Estimates, from a fitted model

ML-estimated electron affinity EA [electronvolts]:
Zn1.75Ge0.25N2: 3.9
Mn0.33Bi1.67N2: 3.7
Rb3N: 1.8
LiSr2Ga(CN2)4 (C2/c): 1.5
CdHg(TeCN)4: 3.5
SeO4: 4.8
CsNa2Li6Sb3: 1.8
Mg1.7Sn0.3N2: 2.0
Hg3H8C14S6N10: 3.3
Zn1.63Sn0.37N2: 4.0
Ce3N4: 2.2
CaAg2GeS4: 4.2
C4HgS4Sb4Zn: 3.9
Pt0.485Zr0.485S2: 4.9
NaY3SnO7: 1.4
BaDyBr5: 2.5